Estimates from a network trained on simulations for possibly hypothetical materials (not first-principles results).

a-YTeHfMgOx (Y:Te:Hf:Mg = 74:10:8:8) was studied in ML-r2SCAN with HSE06's shift (remark: a learned potential made the glass; this method failed a lab check), where its predicted optical band gap Eg from the Tauc plot equals 4.41 eV. NbTiLa2O3N3 (Pm, no. 6) was studied in ML-DFT-HSE06, where its predicted band gap Eg equals 2.28 eV. Be6Zn4Ge3Si7N20 (Pm, no. 6) was studied in ML-DFT-HSE06, where its predicted band gap Eg equals 4.82 eV. Within ML-r2SCANh, Be2TeS (Pna21) (remark: without LO-TO splitting) is found to have a top zone-centre optical mode of 616 cm⁻¹. Within ML-r2SCAN+rVV10, a Rb2Te5(131) slab (C2/m, no. 12) is found to have a surface energy σ of 0.27 J m-2. Within ML-r2SCAN+rVV10, a stack of two MnNiTe4 monolayers (remark: this method failed a lab check) is found to have a work of adhesion (Wad) of 0.491 J m-2. a stack of two La2I5 monolayers was studied in ML-r2SCAN+rVV10 (remark: this method failed a lab check), where its work of adhesion (Wad) equals 0.222 J m-2. Os5Sb4Se6 (P-31c, no. 163) was studied in ML-DFT-r2SCAN, where its shear modulus μ equals 93 GPa.